Approximate values from a learned model for possibly hypothetical materials (not first-principles results).

We ran ML-r2SCAN on Ca5LaIn2Si2Pt5 (C2/m) and found that its interband ε2 (0.5 eV) is 59.
We ran ML-r2SCAN on AlZr2In (P4/mmm) and found that its interband ε2 (0.5 eV) is 42.1.
When FeCoIr7PdRh (P4/nmm) is calculated with ML-r2SCAN, the interband ε2 (0.5 eV) is 213.
We ran ML-r2SCAN on Mg5Pt (P4332) and found that its interband ε2 (0.5 eV) is 91.
When Y4RhPd3 (P2/m) is calculated with ML-r2SCAN, the interband ε2 (0.5 eV) is 44.0.
We ran ML-r2SCAN on Sr4Ni9Al13 (P-6m2) and found that its interband ε2 (0.5 eV) is 101.
We ran ML-r2SCAN on Ru7Zr5 (Cmmm) and found that its interband ε2 (0.5 eV) is 74.
When CeRh2P2 (P4/nmm) is calculated with ML-r2SCAN, the interband ε2 (0.5 eV) is 47.
When VNiPdGa (I-4m2) is calculated with ML-r2SCAN, the interband ε2 (0.5 eV) is 53.
When Zr11Al9NiC18 (P4/mmm) is calculated with ML-r2SCAN, the interband ε2 (0.5 eV) is 17.0.
When Ra2LaPtSe6 (Fm-3m) is calculated with ML-r2SCAN, the interband ε2 (0.5 eV) is 5.6.
We ran ML-r2SCAN on Mn2Ni3Zn (P4/mmm) and found that its interband ε2 (0.5 eV) is 30.1.
We ran ML-r2SCAN on Mn6Al16V3GeW2 (P-31m) and found that its interband ε2 (0.5 eV) is 52.
When LaAlSb2 (P4/mmm) is calculated with ML-r²SCAN+rVV10, the interband ε2 (0.5 eV) is 64.
When Y4Pd3Pb4 (R3) is calculated with ML-r2SCAN, the interband ε2 (0.5 eV) is 52.
When V2CoPd6 (Fmmm) is calculated with ML-r2SCAN, the interband ε2 (0.5 eV) is 94.
When SrCaBi4 (Pm) is calculated with ML-r²SCAN+rVV10, the interband ε2 (0.5 eV) is 33.4.
We ran ML-r2SCAN on Y3Zn3Ag2H (P-62m) and found that its interband ε2 (0.5 eV) is 77.
We ran ML-r2SCAN on Nb4InC2Al (P-6m2) and found that its interband ε2 (0.5 eV) is 36.5.
We ran ML-r2SCAN on Mg2Mn3Rh3O (P-62m) and found that its interband ε2 (0.5 eV) is 51.
When Mn3Rh3Si2 (R3m) is calculated with ML-r2SCAN, the interband ε2 (0.5 eV) is 36.5.
We ran ML-r2SCAN on Hf4ZnAl (C2/m) and found that its interband ε2 (0.5 eV) is 42.2.
When Ag5ScSe4 (C2/m) is calculated with ML-r2SCAN, the interband ε2 (0.5 eV) is 2.72.
When LaRhAs2 (I4/mmm) is calculated with ML-r2SCAN, the interband ε2 (0.5 eV) is 59.
When Hf4CoCu6PtRh2 (R-3m) is calculated with ML-r2SCAN, the interband ε2 (0.5 eV) is 83.
We ran ML-r2SCAN on Cu3Ni2Ag3Rh4 (P-1) and found that its interband ε2 (0.5 eV) is 126.
When BaMg3Ga2 (C2/m) is calculated with ML-r2SCAN, the interband ε2 (0.5 eV) is 56.
When Ti4SnN2 (R-3m) is calculated with ML-r2SCAN, the interband ε2 (0.5 eV) is 67.
When Sc8GeBi3Te4 (R-3m) is calculated with ML-r²SCAN+rVV10, the interband ε2 (0.5 eV) is 3.68.
We ran ML-r2SCAN on Nb15WC16 (Amm2) and found that its interband ε2 (0.5 eV) is 65.
When LaNiSnSi (Cmcm) is calculated with ML-r2SCAN, the interband ε2 (0.5 eV) is 35.1.
We ran ML-r2SCAN on Pd5SiAl4 (R-3m) and found that its interband ε2 (0.5 eV) is 43.4.